# Predictions of a model fitted to DFT for known or invented materials

ML-r²SCAN+rVV10 run on amorphous Se53Ga47 oxide (remark: a learned potential made the glass) finished: Young's modulus = 49 GPa
ML-r²SCAN+rVV10 run on non-crystalline 69.5Ta2O5·30.5TiO2 (remark: a learned potential made the glass) finished: Young's modulus = 95 GPa
ML-r²SCAN+rVV10 run on non-crystalline 58.2SiO2·27Na2O·14.9B2O3 (remark: a learned potential made the glass) finished: Young's modulus = 43 GPa
ML-r²SCAN run on a-Zr48Al23Mo8B21 (remark: a learned potential made the glass; the modulus is about 15% above a fully relaxed glass's) finished: Young's modulus = 123 GPa
ML-r²SCAN+rVV10 run on amorphous Zr39Al28Hf22Si11 oxynitride with 45% N (remark: a learned potential made the glass) finished: Young's modulus = 156 GPa
ML-r²SCAN+rVV10 run on non-crystalline Ge13As5Sb15S67 (remark: a learned potential made the glass) finished: Young's modulus = 16 GPa
ML-r²SCAN+rVV10 run on non-crystalline Si63N8O9H20 (ρ = 1.809 g/cm³) (remark: a learned potential made the glass) finished: Young's modulus = 56 GPa
ML-r²SCAN+rVV10 run on non-crystalline 89Sc2O3·11Al2O3 (remark: a learned potential made the glass) finished: Young's modulus = 139 GPa
ML-r²SCAN+rVV10 run on non-crystalline Ga24Ge41Se31S4 (remark: a learned potential made the glass) finished: Young's modulus = 58 GPa
ML-r²SCAN+rVV10 run on amorphous Ta46Al39Mg15 oxide (remark: a learned potential made the glass) finished: Young's modulus = 113 GPa
ML-r²SCAN+rVV10 run on amorphous Al92Hf8 oxynitride with 33% N (remark: a learned potential made the glass) finished: Young's modulus = 185 GPa
ML-r²SCAN run on a-Ta65Si35 (remark: a learned potential made the glass; the modulus is about 15% above a fully relaxed glass's) finished: Young's modulus = 203 GPa
ML-r²SCAN run on non-crystalline Ni46Ti24Mo4N26 (remark: a learned potential made the glass; the modulus is about 15% above a fully relaxed glass's) finished: Young's modulus = 154 GPa
ML-r²SCAN+rVV10 run on non-crystalline 32.5Al2O3·30.1B2O3·37.4SrO (remark: a learned potential made the glass) finished: Young's modulus = 65 GPa
ML-r²SCAN+rVV10 run on non-crystalline 55.6PbO·25.6HfO2·11.1La2O3·7.8TiO2 (remark: a learned potential made the glass) finished: Young's modulus = 53 GPa
ML-r²SCAN+rVV10 run on amorphous Te13Ag10Ge15Se62 (remark: a learned potential made the glass) finished: Young's modulus = 20 GPa